Rough figures, taken from calculations and perturbed at random.

According to approximate HSE06, the E_b (> 0 is attractive) for (B_Si–Cl_C)⁻ formed from B_Si⁻ + Cl_C⁰ for B_Si–Cl_C in 4H-carborundum equals 1.7 eV.
Approximate r2SCAN puts the segregation energy E_seg from the Si0.5Ge0.5 interior for Be incorporated on Ge or Si sites at the boundary between the Si0.5Ge0.5 layer and the underlying Si(110) (sheet concentration of 0.6×10¹⁴ atoms/cm²) (remark: the alloy is an ordered stand-in) at about 0.02 eV.
For the E_b (> 0 is attractive) for neutral defects of interstitial F next to interstitial O in diamond-cubic Ge (Fd-3m), approximate HSE06 yields -0.05 eV.
Entry for the C dopant occupying Si site 2 in the film of an a-Ti0.50(Si,Ge)0.50-on-Si0.5Ge0.5 contact (coordination 4 Ti + 2 Ge + 1 Si, sample 21): approximate r²SCAN (VASP, relaxed) shift in the Schottky barrier for electrons = 0.1 eV.
